Output of a DFT surrogate for materials that may not exist (not simulated directly).

According to ML-r2SCAN, BaTaF6 (No. 225) has a hole effective mass mp* of 15.3 m_0.